ML-r²SCAN gives Bi2Se4Sr in R-3m a bulk modulus of 25.2 GPa.